# Estimates from a network trained on simulations for known or invented materials (not first-principles results)

crystal  symmetry  functional  remark  minimum phonon thermal conductivity [W m-1 K-1]
cubic Sr$_8$Mg intermetallic  Pa-3  ML-r2SCAN meta-GGA  probably metallic, and in good metals electrons carry most of the heat  0.245
Mn2PdZn2  Immm  ML-r2SCAN meta-GGA  probably metallic, and in good metals electrons carry most of the heat  0.88
TmCuSn  F-43m  ML-r2SCAN meta-GGA  probably metallic, and in good metals electrons carry most of the heat  0.677
orthorhombic MoLiSiO$_4$  Pnma  ML-r²SCAN+U  -  1.67
tetragonal Mg$_2$Ir$_3$PtAl$_4$ intermetallic  P-4m2  ML-r2SCAN meta-GGA  probably metallic, and in good metals electrons carry most of the heat  0.84
tetragonal Zr$_2$TaAl$_4$Mo intermetallic  I4mm  ML-r2SCAN meta-GGA  probably metallic, and in good metals electrons carry most of the heat  1.02
trigonal La$_3$YSb$_4$Pd$_{12}$  P3  ML-r2SCAN meta-GGA  probably metallic, and in good metals electrons carry most of the heat  0.569
rhombohedral Ti$_3$Si$_4$Al  R-3m  ML-r2SCAN meta-GGA  probably metallic, and in good metals electrons carry most of the heat  1.67